ZnCa$_{2}$V$_{2}$O$_{8}$ (zinc calcium vanadium oxide) in P2$_{1}$/c, No. 14
functional: ML-r2SCAN+U, with HSE06's ε∞
low-frequency dielectric constant: 12

RbGePS in Pca2$_{1}$, No. 29
functional: ML-r2SCAN+rVV10
E$_{form}$: -0.7 eV atom⁻¹